# Predictions of a model fitted to DFT

Within ML-r2SCAN meta-GGA, VCrC in P21212 is found to have a plasma frequency of 2.18 eV.

Sr<sub>12</sub>Au<sub>6</sub>In in Im-3 was studied in ML-r2SCAN meta-GGA, where its plasma frequency equals 1.78 eV.

Within ML-r2SCAN meta-GGA, Mn3Mo8 in C2/m is found to have a plasma frequency of 3.27 eV.

Within ML-r2SCAN meta-GGA, Ba<sub>5</sub>Zr<sub>2</sub>Ag<sub>6</sub>Rh<sub>7</sub> in Pba2 is found to have a plasma frequency of 2.38 eV.

V<sub>15</sub>WC<sub>8</sub> in Cm was studied in ML-r2SCAN meta-GGA, where its plasma frequency equals 2.51 eV.

Within ML-r2SCAN meta-GGA, La<sub>6</sub>PdAl<sub>2</sub> in Pnma is found to have a plasma frequency of 1.58 eV.

Within ML-r2SCAN meta-GGA, TiNb<sub>2</sub>Fe<sub>3</sub> in Cmmm is found to have a plasma frequency of 4.50 eV.

Ba2Cu4Rh3Sb in P-4m2 was studied in ML-r2SCAN meta-GGA, where its plasma frequency equals 2.90 eV.

Within ML-r2SCAN meta-GGA, K<sub>4</sub>U<sub>2</sub>Ti<sub>15</sub>Cu<sub>6</sub>S<sub>26</sub> in F-43m is found to have a plasma frequency of 0.90 eV.

SrPt<sub>2</sub>AuB in I4mm was studied in ML-r2SCAN meta-GGA, where its plasma energy in r2SCAN equals 3.20 eV.

Within ML-r²SCAN, from the Fermi surface, Tb<sub>2</sub>ZnGa<sub>3</sub>Si<sub>6</sub>Mo<sub>15</sub> in P-1 is found to have a mean plasma frequency of 2.44 eV.

Within ML-r2SCAN meta-GGA, LaScNiP<sub>2</sub> in P6<sub>3</sub>mc is found to have a plasma frequency of 1.17 eV.

Within ML-r²SCAN+rVV10, In<sub>4</sub>Te<sub>16</sub>Pt<sub>3</sub>Rh in P4/mmm is found to have a plasma frequency of 2.44 eV.

Ba4Ta3AlPt3O13 in P-6m2 was studied in ML-r2SCAN meta-GGA, where its plasma frequency equals 2.11 eV.

Ta2FeNi2Ir5O18 in Cmm2 was studied in ML-r²SCAN+U, where its plasma frequency equals 0.89 eV.

Ba<sub>2</sub>Au<sub>3</sub>InSi<sub>4</sub> in P-4m2 was studied in ML-r2SCAN meta-GGA, where its plasma frequency equals 4.11 eV.

Sr3La2Ge7 in C2/m was studied in ML-r2SCAN meta-GGA, where its plasma frequency equals 2.21 eV.

Within ML-r²SCAN, from the Fermi surface, Fe<sub>5</sub>OsBe<sub>4</sub>Si<sub>6</sub> in P4/mmm is found to have a mean plasma frequency of 3.18 eV.

Pd3SbS5 in P212121 was studied in ML-r2SCAN meta-GGA, where its plasma frequency equals 1.48 eV.

La3Y4In4 in Immm was studied in ML-r2SCAN meta-GGA, where its plasma frequency equals 1.77 eV.

KPdNpSe<sub>3</sub> in Cmcm was studied in ML-r²SCAN+rVV10, where its plasma frequency equals 1.59 eV.

Within ML-r²SCAN+rVV10, Bi<sub>2</sub>CTe<sub>2</sub> in R-3m is found to have a plasma frequency of 3.42 eV.

Co5Pt6Si in P4/mmm was studied in ML-r2SCAN meta-GGA, where its plasma frequency equals 5.11 eV.

Within ML-r2SCAN meta-GGA, V<sub>2</sub>Ga<sub>2</sub>SnSbPd<sub>16</sub> in P31m is found to have a plasma frequency of 2.38 eV.